Surrogate-model predictions

| crystal | method | remark | work of separation per unit area [J m⁻²] |
|---|---|---|---|
| titanium dioxide (101) (P42/mnm) with a hexagonal LiPd(10-11) overlayer | ML-estimated r2SCAN+rVV10 | this method failed a lab check: work of separation | 1.89 |
| P-3m1 TiSe2(0001) on Fm-3m YSe(100) | ML-estimated r2SCAN+rVV10 | - | 1.37 |
| cubic dititanium carbide (100) with a hexagonal beryllium(0001) overlayer | ML-estimated r2SCAN+rVV10 | - | 3.08 |
| cubic niobium-tin(100) with a monoclinic Ni3Sn4(001) overlayer | ML-estimated r2SCAN+rVV10 | - | 2.93 |
| P4/mmm FePd(001) on Pm-3n Nb3Te(110) | ML-estimated r2SCAN+rVV10 | - | 5.07 |
| orthorhombic perovskite barium titanate (100) with an orthorhombic Ir2Si(001) overlayer | ML-estimated r2SCAN+rVV10 | this method failed a lab check: work of separation | 1.58 |
| cubic tetrairon nitride (100) with a C11b TaNi2(001) overlayer | ML-estimated r2SCAN+rVV10 | - | 4.67 |
| cubic rubidium selenide (111) with a rhombohedral La4Ti3O12(0001) overlayer | ML-estimated r2SCAN+rVV10 | - | 1.02 |
| 4H silicon carbide (11-20) with a polar orthorhombic zirconia(100) overlayer | ML-estimated r2SCAN+rVV10 | - | 3.56 |
| cubic Cu3Au(100) with a body-centered cubic lithium(110) overlayer | ML-estimated r2SCAN+rVV10 | - | 2.32 |
| Pm-3m Sc3InN(100) on Cmcm ScGe(111) | ML-estimated r2SCAN+rVV10 | - | 2.37 |
| tetragonal strontium molybdate (001) with a tetragonal copper tungsten sulfide (001) overlayer | ML-estimated r2SCAN+rVV10 | - | 0.4 |
| hexagonal ruthenium(10-10) with an orthorhombic scandium monogermanide (001) overlayer | ML-estimated r2SCAN+rVV10 | - | 3.65 |
| orthorhombic scandium aluminate (100) with a FeB-type zirconium monogermanide (001) overlayer | ML-estimated r2SCAN+rVV10 | this method failed a lab check: work of separation | 1.38 |
| hexagonal Nb3Se4(11-20) with a rhombohedral nickel(II) sulfide (11-20) overlayer | ML-estimated r2SCAN+rVV10 | - | 0.79 |
| cubic scandium monoselenide (100) with a cubic YIr2(111) overlayer | ML-estimated r2SCAN+rVV10 | - | 2.33 |